{"formula": "Al₃FeGe₂Pa₃", "sg": "No. 139", "xc": "ML-r²SCAN", "bulk modulus [GPa]": 112}
{"formula": "FeIr₂Sc₃", "sg": "No. 164", "case": "(011̄2) slab", "xc": "ML-LDA", "surface energy [J/m2]": 2.2}
{"formula": "AuCs₈In₅Tl₆", "sg": "No. 81", "xc": "ML-r2SCAN+rVV10", "predicted band gap [eV]": 0.4}
{"formula": "gallium oxide/InAlAs₂", "xc": "ML-r2SCAN with hybrid band edges", "remark": "a learned potential made the glass; this method failed a lab check", "electron barrier [eV]": -0.4}
{"formula": "Au₅PPd₆", "sg": "No. 71", "xc": "ML-HSE", "predicted band gap [eV]": 0.0}
{"formula": "β-In0.25Ga1.75O3/β-AlGaO3 on β-Al1.25Ga0.75O3(001)", "xc": "an ML model of a dielectric-dependent hybrid+SOC", "remark": "this method failed a lab check", "hole barrier from the first layer into the second [eV]": 0.2}
{"formula": "glassy SiO₂–B₂O₃–ZrO₂ (66.3 mol% SiO₂, 16.3 mol% B₂O₃, 17.4 mol% ZrO₂)", "xc": "ML-r2SCAN+rVV10", "remark": "a learned potential made the glass", "density [g/cm³]": 2.6}
{"formula": "P42/mnm SnO2(100) on F-43m InP(111)A, fit 3", "xc": "ML-r2SCAN+rVV10 with HSE06 band edges", "valence offset (film less substrate) [eV]": -2.6}
{"formula": "As₂BiPd₇", "sg": "No. 139", "case": "(112) slab", "xc": "ML-r²SCAN", "work function [eV]": 4.7}
{"formula": "NiSe₂Te₂Ti₂", "sg": "No. 12", "xc": "ML-r²SCAN", "remark": "without LO-TO splitting", "highest zone-center phonon frequency [cm-1]": 271}
{"formula": "In3SbSe6", "sg": "P-1", "case": "(01-1) surface, from the bulk band edges", "xc": "ML-r2SCAN+rVV10", "ionization energy [eV]": 5.8}
{"formula": "C₄H₆N₁₄Ni", "sg": "No. 2", "xc": "ML-r2SCAN+rVV10", "predicted band gap [eV]": 2.2}
{"formula": "glassy GeO₂-SiO₂ (molar ratio 97:3)", "xc": "ML-r2SCAN+rVV10", "remark": "a learned potential made the glass", "formation energy [eV/atom]": -1.7}
{"formula": "CeLi₈S₆", "sg": "No. 148", "case": "Ce_{Li}", "xc": "ML-r2SCAN with HSE06 band edges", "remark": "further charges may be stable", "transition level above valence band (0/-1) [eV]": 2.7}
{"formula": "molybdenum(100)–1L-WSSe (Se side down) interface", "xc": "ML-r2SCAN+rVV10 with HSE06 band edges", "remark": "this method failed a lab check", "electron barrier [eV]": 0.8}
{"formula": "LaO₆SbZr", "sg": "No. 33", "case": "(100) slab", "xc": "ML-r²SCAN", "ionization energy [eV]": 6.3}
{"formula": "CaH₆Ni₂", "sg": "No. 191", "case": "(112̄3) slab", "xc": "ML-r²SCAN", "work function [eV]": 3.9}
{"formula": "InNa₃O₃", "sg": "No. 62", "xc": "ML-r²SCAN", "remark": "without LO-TO splitting", "highest zone-center phonon frequency [cm-1]": 600}
{"formula": "Co₂LaMn₃", "sg": "No. 38", "xc": "ML-r²SCAN", "formation energy [eV/atom]": 0.0}
{"formula": "CaGdOSb", "sg": "No. 129", "xc": "ML-r²SCAN", "mean lattice thermal conductivity with one isotope of each element at 300 K by the Boltzmann equation in r2SCAN [W/(m K)]": 4}
{"formula": "Se-doped Ru at 650 K", "xc": "ML-r²SCAN", "free energy of segregation to grain boundaries [eV]": -1.2}
{"formula": "Y₂In deposited on cadmium sulfide (0001)", "xc": "ML-r²SCAN", "interface energy [J/m²]": -2.9}
{"formula": "F₇FeGe", "sg": "No. 10", "case": "(102̄) slab", "xc": "ML-r2SCAN+U", "surface energy [J/m2]": 0.4}
{"formula": "Br₄H₃Po₃Te₂Zr₃", "sg": "No. 2", "xc": "ML-r2SCAN+rVV10", "mean electron effective mass [m_e]": 1.1}